amorphous hafnium lanthanum magnesium oxide (La/(Hf+La+Mg) = 0.22, Mg/(Hf+La+Mg) = 0.08) / ML-r2SCAN+rVV10 (remark: a learned potential made the glass) / Young's modulus E 126 GPa
amorphous tellurium lead oxide (Pb/(Te+Pb) = 0.17) / ML-r2SCAN+rVV10 (remark: a learned potential made the glass) / Young's modulus E 38.4 GPa
amorphous As75Ta25 oxynitride with 22% N / ML-r2SCAN+rVV10 (remark: a learned potential made the glass) / Young's modulus E 69 GPa
a-Sn–As (4 at.% Sn and 96 at.% As) / ML-r2SCAN+rVV10 (remark: a learned potential made the glass) / Young's modulus E 29.3 GPa
amorphous Hf70Ba30 oxide / ML-r2SCAN+rVV10 (remark: a learned potential made the glass) / Young's modulus E 91 GPa
amorphous zinc indium tungsten oxide (In/(Zn+In+W) = 0.13, W/(Zn+In+W) = 0.07) / ML-r2SCAN+rVV10 (remark: a learned potential made the glass) / Young's modulus E 90 GPa
Ga–Ta metallic glass (61 at.% Ga and 39 at.% Ta) / ML-r2SCAN+rVV10 (remark: a learned potential made the glass) / Young's modulus E 124 GPa
amorphous La50Zr26Al24 oxide / ML-r2SCAN+rVV10 (remark: a learned potential made the glass) / Young's modulus E 99 GPa
La–Ge–As metallic glass (71 at.% La, 13 at.% Ge and 16 at.% As) / ML-r2SCAN+rVV10 (remark: a learned potential made the glass) / Young's modulus E 39.0 GPa
amorphous hafnium yttrium tantalum scandium oxide (Y/(Hf+Y+Ta+Sc) = 0.28, Ta/(Hf+Y+Ta+Sc) = 0.25, Sc/(Hf+Y+Ta+Sc) = 0.07) / ML-r2SCAN+rVV10 (remark: a learned potential made the glass) / Young's modulus E 126 GPa
amorphous titanium tantalum lanthanum oxide (Ta/(Ti+Ta+La) = 0.4, La/(Ti+Ta+La) = 0.19) / ML-r2SCAN+rVV10 (remark: a learned potential made the glass) / Young's modulus E 98 GPa
amorphous Nb76B24 oxide / ML-r2SCAN+rVV10 (remark: a learned potential made the glass) / Young's modulus E 60 GPa
amorphous indium zinc tin tungsten oxide (Zn/(In+Zn+Sn+W) = 0.24, Sn/(In+Zn+Sn+W) = 0.22, W/(In+Zn+Sn+W) = 0.09) / ML-r2SCAN+rVV10 (remark: a learned potential made the glass) / Young's modulus E 103 GPa
amorphous aluminum silicon tantalum oxide (Si/(Al+Si+Ta) = 0.31, Ta/(Al+Si+Ta) = 0.07) / ML-r2SCAN+rVV10 (remark: a learned potential made the glass) / Young's modulus E 112 GPa
amorphous Ta43In17Se40 / ML-r2SCAN+rVV10 (remark: a learned potential made the glass) / Young's modulus E 62 GPa
amorphous indium tungsten tin oxide (W/(In+W+Sn) = 0.29, Sn/(In+W+Sn) = 0.16) / ML-r2SCAN+rVV10 (remark: a learned potential made the glass) / Young's modulus E 86 GPa
amorphous Ge15Sn14As5Se66 / ML-r2SCAN+rVV10 (remark: a learned potential made the glass) / Young's modulus E 17.5 GPa
Co–Zr–Si–B metallic glass (57 at.% Co, 9 at.% Zr, 25 at.% Si and 9 at.% B) / ML-DFT (r2SCAN) (remark: a learned potential made the glass; the modulus is about 15% above a fully relaxed glass's) / Young's modulus E 179 GPa
a-Ta–N (26 at.% Ta and 74 at.% N, mass density 2.624 g cm⁻³) / ML-r2SCAN+rVV10 (remark: a learned potential made the glass) / Young's modulus E 193 GPa
amorphous magnesium indium oxide (In/(Mg+In) = 0.4) / ML-r2SCAN+rVV10 (remark: a learned potential made the glass) / Young's modulus E 119 GPa
a-YSnON (31.5 at.% Y, 11.1 at.% Sn, 33.3 at.% O and 24.1 at.% N) / ML-r2SCAN+rVV10 (remark: a learned potential made the glass) / Young's modulus E 108 GPa
amorphous Fe73P22Ta5 / ML-DFT (r2SCAN) (remark: a learned potential made the glass; the modulus is about 15% above a fully relaxed glass's) / Young's modulus E 152 GPa
amorphous titanium boron scandium oxide (B/(Ti+B+Sc) = 0.36, Sc/(Ti+B+Sc) = 0.18) / ML-r2SCAN+rVV10 (remark: a learned potential made the glass) / Young's modulus E 97 GPa
amorphous titanium indium silicon oxide (In/(Ti+In+Si) = 0.35, Si/(Ti+In+Si) = 0.16) / ML-r2SCAN+rVV10 (remark: a learned potential made the glass) / Young's modulus E 106 GPa
a-HfLaSiON (23.7 at.% Hf, 8.4 at.% La, 6.1 at.% Si, 40.8 at.% O and 21 at.% N) / ML-r2SCAN+rVV10 (remark: a learned potential made the glass) / Young's modulus E 126 GPa
a-Ba–As–Se (12 at.% Ba, 9 at.% As and 79 at.% Se) / ML-r2SCAN+rVV10 (remark: a learned potential made the glass) / Young's modulus E 16.0 GPa
amorphous Sn56Zr25Ga19 oxide / ML-r2SCAN+rVV10 (remark: a learned potential made the glass) / Young's modulus E 130 GPa
amorphous Si60Mo22Al18 oxide / ML-r2SCAN+rVV10 (remark: a learned potential made the glass) / Young's modulus E 59 GPa
Mo–W–B metallic glass (36 at.% Mo, 29 at.% W and 35 at.% B) / ML-DFT (r2SCAN) (remark: a learned potential made the glass; the modulus is about 15% above a fully relaxed glass's) / Young's modulus E 274 GPa
amorphous Si50Ca38Zr12 oxide / ML-r2SCAN+rVV10 (remark: a learned potential made the glass) / Young's modulus E 76 GPa
amorphous Co43H22La27N8 at 2.643 g/cm³ / ML-r2SCAN+rVV10 (remark: a learned potential made the glass) / Young's modulus E 105 GPa
a-AlBaBON (32.7 at.% Al, 9.9 at.% Ba, 2.2 at.% B, 40.8 at.% O and 14.3 at.% N) / ML-r2SCAN+rVV10 (remark: a learned potential made the glass) / Young's modulus E 101 GPa